HfIr3 on InP(110)
functional: ML-r2SCAN with HSE06 band edges
remark: this method failed a lab check
barrier height ΦBn: 0.33 eV

a-La₀.₉₂Ti₀.₀₈O₁.₅₄
functional: ML-r2SCAN+rVV10
remark: a learned potential made the glass
ρ: 6.10 g cm⁻³

NaAg₂AlF₆(21̄1̄3) surface (space group R3̄)
functional: ML-r2SCAN
surface formation energy: 0.54 J/m2

a-In₆Se₅Te₈₉
functional: ML-r2SCAN with HSE06's shift
remark: a learned potential made the glass; this method failed a lab check
predicted Tauc-plot optical bandgap: 0.51 eV

Ra8PbNb19O36 (space group P-3m1)
functional: ML-r2SCAN
formation energy from the elements: -2.75 eV/atom

Sr2Pt4AuSi3 (space group P-4m2)
functional: ML-r2SCAN
G: 26.4 GPa

La0.5Bi0.5ScO3/BaZr0.25Sn0.75O3 on Ca0.5Pb0.5Hf0.25Sn0.75O3(001)
functional: an ML model of a dielectric-dependent hybrid + spin-orbit coupling
remark: this method failed a lab check
conduction band lineup (second layer measured from the first layer): -0.35 eV

CuSiAuSe₂S (space group P1)
functional: ML-HSE06
predicted band gap: 2.04 eV

film of P6̄2m CaAgP (0001) on F4̄3m cadmium selenide (110)
functional: ML-r2SCAN+rVV10
remark: this method failed a lab check
work of interfacial separation: 1.05 J/m2

In₃Te₂S₂ (space group C2/m)
functional: ML-r2SCAN
bulk modulus B0: 42.4 GPa

Ce4PS3 (space group Cmmm)
functional: ML-r2SCAN+rVV10
bulk modulus B0: 76 GPa

SrPt3Si (space group P4mm)
functional: ML-r2SCAN
resistivity ρ at 300 K: 9.0 μΩ-cm

CuAu (101) on carbon (0001) (graphite type)
functional: ML-r2SCAN+rVV10
remark: this method failed a lab check
work of separation (WoS): 0.47 J/m2

YSc₃O₆ (space group Ia3̄), vanadium-on-Y substitution
functional: ML-DD-RSH-CAM
remark: further charges may be stable
(0/+1) donor level above the valence band: 3.04 eV

RbInSe2 (space group C2/c)
functional: ML-r2SCAN+rVV10
effective mass of holes: 1.65 m_e

nickel disilicide (110)–ML arsenene interface
functional: ML-r2SCAN+rVV10 with HSE06 band edges
remark: this method failed a lab check
barrier height ΦBn: 0.68 eV

Al5As3Te3 (space group Fmm2), Te on As's site
functional: ML-HSE06
remark: further charges may be stable
(0/+1) donor level above the valence band: 1.54 eV

gallium antimonide–amorphous Zr₀.₉Be₀.₁O₁.₉ interface
functional: ML-r2SCAN with hybrid band edges
remark: a learned potential made the glass; this method failed a lab check
conduction band offset (insulator relative to the semiconductor): 1.79 eV

Ti₂Ga₅Ge (space group Cmmm)
functional: ML-r2SCAN
remark: without LO-TO splitting
top zone-centre optical mode: 285 cm^-1

RaPdBr₄Cl₂ (space group Cm)
functional: ML-r2SCAN+rVV10
remark: without LO-TO splitting
top zone-centre optical mode: 316 cm^-1

a-B₀.₄Si₀.₃₄P₀.₂₆O₁.₉₃
functional: ML-r2SCAN+rVV10
remark: a learned potential made the glass
energy of formation from the elements: -2.59 eV/atom

P63/mmc Mg(0001) on Fm-3m YN(100)
functional: ML-r2SCAN+rVV10 with HSE06 band edges
remark: this method failed a lab check
barrier height ΦBn: -0.24 eV

Cu₂InBSe₄ (space group I4̄), H in an interstitial position (Hᵢ), in the growth limit that most favours this defect
functional: ML-r2SCAN with HSE06 band edges
remark: further charges may be stable
midgap formation energy: 1.68 eV

film of Pbam Ru₅Si₃ (010) on Fd3̄m lanthanum stannate (100)
functional: ML-r2SCAN+rVV10
remark: this method failed a lab check
work of interfacial separation: 2.14 J/m2